# Learned estimates of DFT results for materials that may not exist (not simulated directly)

At the ML model of a dielectric-dependent hybrid with spin–orbit coupling level, the LaIn₀.₇₅Al₀.₂₅O₃/Sr₀.₅Pb₀.₅Sn₀.₇₅Ge₀.₂₅O₃ heterojunction (substrate: NdGaO₃(001)) (remark: this method failed a lab check) shows an electron barrier from LaAl₀.₂₅In₀.₇₅O₃ into Sr₀.₅Pb₀.₅Sn₀.₇₅Ge₀.₂₅O₃ of -2.2 eV.
According to an ML model of a dielectric-dependent hybrid with spin–orbit coupling, the β-Ga₀.₇₅Al₁.₂₅O₃/β-Ga₂O₃ heterojunction (substrate: β-Al₀.₅Ga₁.₅O₃(2̄01)) (remark: this method failed a lab check) has an electron barrier from β-Al₁.₂₅Ga₀.₇₅O₃ into β-Ga₂O₃ of -1.1 eV.
At the ML model of a dielectric-dependent hybrid with spin–orbit coupling level, β-Al0.5In0.25Ga1.25O3/β-Al0.5Ga1.5O3 on β-AlGaO3(−201) (remark: this method failed a lab check) shows an electron barrier from β-Al₀.₅In₀.₂₅Ga₁.₂₅O₃ into β-Al₀.₅Ga₁.₅O₃ of 0.1 eV.
According to an ML model of a dielectric-dependent hybrid with spin–orbit coupling, β-Al1.25In0.25Ga0.5O3/β-Al1.25In0.5Ga0.25O3 on β-Al0.75In0.5Ga0.75O3(001) (remark: this method failed a lab check) has an electron barrier from β-Al₁.₂₅In₀.₂₅Ga₀.₅O₃ into β-Al₁.₂₅In₀.₅Ga₀.₂₅O₃ of -0.2 eV.
At the ML model of a dielectric-dependent hybrid with spin–orbit coupling level, the KTaO₃/Ca₀.₅Sr₀.₅ZrO₃ heterojunction (substrate: BiSc₀.₅In₀.₅O₃(001)) (remark: this method failed a lab check) shows an electron barrier from KTaO₃ into Sr₀.₅Ca₀.₅ZrO₃ of 1.9 eV.
According to an ML model of a dielectric-dependent hybrid with spin–orbit coupling, the LaGaO₃/SrHfO₃ heterojunction (substrate: CaTiO₃(001)) (remark: this method failed a lab check) has an electron barrier from LaGaO₃ into SrHfO₃ of 0.1 eV.
At the ML model of a dielectric-dependent hybrid with spin–orbit coupling level, the β-Al₁.₂₅In₀.₂₅Ga₀.₅O₃/β-Ga₁.₅Al₀.₅O₃ heterojunction (substrate: β-Al₀.₅Ga₁.₅O₃(010)) (remark: this method failed a lab check) shows an electron barrier from β-Al₁.₂₅In₀.₂₅Ga₀.₅O₃ into β-Al₀.₅Ga₁.₅O₃ of -0.2 eV.
According to an ML model of a dielectric-dependent hybrid with spin–orbit coupling, the β-AlGaO₃/β-Al₀.₇₅In₀.₅Ga₀.₇₅O₃ heterojunction (substrate: β-Al₁.₂₅In₀.₂₅Ga₀.₅O₃(001)) (remark: this method failed a lab check) has an electron barrier from β-AlGaO₃ into β-Al₀.₇₅In₀.₅Ga₀.₇₅O₃ of -0.9 eV.